Surrogate-model predictions

formula; symmetry; system; functional; remark; result
zinc-blende GaAs; -; complex of a single Si atom replacing Ga and K at an interstitial site at nearest-neighbour separation; surrogate HSE06; -; complex binding energy with E_F at the valence band's top -0.32 eV
cubic Y2O3; Ia-3; Zn on Y's site next to Zr on Y's site; estimated HSE06; -; binding energy of the +1 complex 0.29 eV
monoclinic HfO2; -; Be on Hf's site next to interstitial C; ML-HSE06; shallow levels aren't counted; 0/-1 charge-state transition energy above the VBM 3.88 eV
monoclinic Ga2O3; -; N_O-F_i pair; ML-HSE06; -; association energy for N_O(+2) + F_i(0) → N_O–F_i(+2) 1.63 eV
wurtzite GaN; -; nearest-neighbor pair of an Y_Ga substitution and Li in place of one Ga atom; surrogate HSE06; -; neutral-state association energy 0.35 eV
A-La2O3; -; first-neighbour pair formed by the W_La substitutional defect and an interstitial Cu atom; ML-predicted HSE06; shallow levels aren't counted; transition level below conduction band (+2/+1) 1.23 eV
α-Al2O3; R-3c; substitutional Sc on the Al site next to a single Ni atom replacing Al; ML-estimated HSE06; -; fixed-charge binding energy for Ni_Al(+2) + Sc_Al(0) → Ni_Al–Sc_Al(+2) 0.09 eV
2H-WS2; -; F_i interstitial next to a W atom at an interstitial site; ML-estimated HSE06; shallow levels aren't counted; transition level above valence band (+1/0) 1.14 eV
germanium; -; C_Ge-N_i pair; estimated HSE06; -; fixed-charge binding energy for C_Ge(0) + N_i(+1) → C_Ge–N_i(+1) 0.94 eV
BAs; F-43m; titanium migration by the vacancy mechanism, zinc-blende, on B's site, paired with a vacancy of B, charge 0; ML-r2SCAN; -; diffusion barrier 4.09 eV
bulk 2H-MoS2; -; P on the Mo sublattice and a single Ni interstitial on neighbouring sites; ML-predicted HSE06; -; binding energy at E_F = the valence band's top 0.62 eV
zinc-blende SiGe; F-43m; vacancy left by a missing Ge atom as a nearest neighbour of the Cu interstitial, an ordered alloy; ML-HSE06; shallow levels aren't counted; ε(-1/-2) above the valence band maximum 0.88 eV
rhombohedral perovskite LaAlO3; -; extra H atom between lattice sites and one Y atom in place of a host La atom side by side; ML-estimated HSE06; -; pair binding energy for a Fermi level at mid-gap 0.15 eV
alpha-quartz SiO2; P3221; substitutional P on the O site and a single As atom replacing Si on neighbouring sites; ML-HSE06; shallow levels aren't counted; thermodynamic +3/+2 level above the valence band 0.31 eV
sphalerite (ZnS); -; In_Zn-S_Zn complex; estimated HSE06; -; binding energy (positive if they attract) (In_Zn(+1) + S_Zn(0) → In_Zn–S_Zn(+1)) 0.25 eV
wurtzite AlN; -; Cl at a site normally held by N and the Li_Al substitutional defect side by side; ML-predicted HSE06; -; energy lowering upon pairing, Cl_N(+2) + Li_Al(-1) → Cl_N–Li_Al(+1) 2.26 eV